{"compound": "Bi(01-12)/1L Bi2Te3 contact", "method": "ML-r2SCAN+rVV10", "unrelaxed work of separation [J/m²]": 0.35}